Machine-learning estimates, not calculations

Q: What does surrogate HSE06 give for zinc replacing lanthanum adjacent to barium replacing lanthanum (Zn_La–Ba_La) in hexagonal lanthanum(III) oxide (space group P-3m1)?
A: The binding energy Eb ((Ba_La-Zn_La)× formed from Ba_La′ + Zn_La•, isolated defects minus complex) is 0.8 eV.

Task: estimate the ML-predicted HSE06 result for interstitial cobalt (Co_i) diffusion in hexagonal boron nitride (charge state +1).
Answer: migration barrier 0.3 eV

Task: estimate the ML-predicted HSE06 result for tungsten replacing hafnium adjacent to tantalum replacing hafnium (W_Hf–Ta_Hf) in monoclinic hafnium dioxide (remark: shallow levels aren't counted).
Answer: trap depth Ec − Et (2-/-) 0.35 eV

Q: What does estimated HSE06 give for nitrogen in an interstitial position adjacent to antimony replacing silicon (N_i–Sb_Si) in α-quartz silicon dioxide?
A: The binding energy Eb ((Sb_Si-N_i)× formed from Sb_Si• + N_i′, isolated defects minus complex) is 2.53 eV.

Q: What does ML-HSE06 give for interstitial C next to interstitial Fe in HfZrO4 (space group Pc) (an ordered alloy)?
A: The binding energy Eb (neutral defects, isolated defects minus complex) is 1.01 eV.

Q: What does ML-predicted HSE06 give for selenium replacing oxygen adjacent to niobium replacing indium (Se_O–Nb_In) in bixbyite indium sesquioxide (space group Ia-3)?
A: The binding energy Eb ((Nb_In-Se_O)•••••• formed from Nb_In•• + Se_O••••, isolated defects minus complex) is -1.97 eV.

Task: estimate the estimated HSE06 result for Na on Ca's site next to Se on F's site in CaF2 (space group Fm-3m).
Answer: binding energy Eb ((Na_Ca-Se_F)•• formed from Na_Ca′ + Se_F•••, isolated defects minus complex) 2.42 eV

Q: What does ML-estimated HSE06 give for Mg on Si's site next to Sn on Si's site in zinc-blende SiGe (space group F-43m) (an ordered alloy)?
A: The binding energy Eb ((Mg_Si-Sn_Si)′ formed from Mg_Si′ + Sn_Si×, isolated defects minus complex) is 0.05 eV.

Task: estimate the estimated HSE06 result for the oxygen self-interstitial adjacent to chlorine in an interstitial position (O_i–Cl_i) in rutile stannic oxide.
Answer: binding energy Eb (EF at the VBM, isolated defects minus complex) -0.6 eV

Q: What does ML-HSE06 give for tantalum replacing zinc adjacent to niobium replacing zinc (Ta_Zn–Nb_Zn) in zinc(II) selenide (ZnSe)?
A: The binding energy Eb (neutral defects, isolated defects minus complex) is 0.58 eV.

Task: estimate the estimated HSE06 result for titanium replacing gallium adjacent to sodium replacing gallium (Ti_Ga–Na_Ga) in gallium antimonide (GaSb).
Answer: binding energy Eb (EF at midgap, isolated defects minus complex) 0.5 eV

Task: estimate the estimated r2SCAN result for interstitial helium (He_i) diffusion in indium(III) phosphide (InP) (charge state 0).
Answer: migration barrier 0.8 eV

Q: What does surrogate HSE06 give for nickel in an interstitial position adjacent to oxygen at a substitutional site (Ni_i–O_C) in diamond (carbon) (remark: shallow levels aren't counted)?
A: The trap level Et − Ev (2-/-) is 4.9 eV.

Task: estimate the estimated r2SCAN result for interstitial silicon (Si_i) diffusion in corundum aluminium oxide (charge state +2).
Answer: migration barrier 2.6 eV

Q: What does ML-estimated HSE06 give for the beryllium self-interstitial adjacent to zinc replacing beryllium (Be_i–Zn_Be) in alpha-beryllia (remark: shallow levels aren't counted)?
A: The trap level Et − Ev (2-/0) is 8.18 eV.

Q: What does ML-predicted HSE06 give for zinc replacing carbon adjacent to yttrium replacing carbon (Zn_C–Y_C) in 4H-silicon carbide (remark: shallow levels aren't counted)?
A: The trap level Et − Ev (0/+) is 1.4 eV.

Task: estimate the surrogate HSE06 result for beryllium in an interstitial position adjacent to silicon replacing arsenic (Be_i–Si_As) in gallium(III) arsenide (GaAs).
Answer: binding energy Eb (EF at the CBM, isolated defects minus complex) 0.33 eV

Task: estimate the estimated HSE06 result for rhenium replacing tungsten adjacent to manganese replacing tungsten (Re_W–Mn_W) in 2H-tungsten disulphide.
Answer: binding energy Eb (EF at the CBM, isolated defects minus complex) 0.12 eV

Q: What does estimated HSE06 give for C on O's site next to Mo on Ga's site in β-Ga2O3 (space group C2/m) (remark: shallow levels aren't counted)?
A: The trap level Et − Ev (2+/3+) is 1.76 eV.

Q: What does ML-HSE06 give for boron replacing strontium adjacent to aluminum replacing strontium (B_Sr–Al_Sr) in tetragonal strontium titanium oxide?
A: The binding energy Eb ((Al_Sr-B_Sr)••• formed from Al_Sr• + B_Sr••, isolated defects minus complex) is 0.2 eV.

Task: estimate the estimated r2SCAN result for He migration by the interstitial mechanism in InGaAs2 (space group P-4m2) (ordered zinc-blende, charge +2).
Answer: migration barrier 0.73 eV

Task: estimate the ML-estimated HSE06 result for carbon replacing aluminum adjacent to carbon replacing aluminum (C_Al–C_Al) in aluminum nitride (AlN) (remark: shallow levels aren't counted).
Answer: trap level Et − Ev (2+/3+) 0.1 eV

Q: What does ML-predicted HSE06 give for fluorine in an interstitial position adjacent to yttrium replacing germanium (F_i–Y_Ge) in α-quartz germanium oxide (space group P3121) (remark: shallow levels aren't counted)?
A: The trap level Et − Ev (2-/-) is 2.85 eV.

Q: What does ML-HSE06 give for interstitial H next to interstitial Li in wurtzite GaN (space group P63mc)?
A: The binding energy Eb (neutral defects, isolated defects minus complex) is 1.75 eV.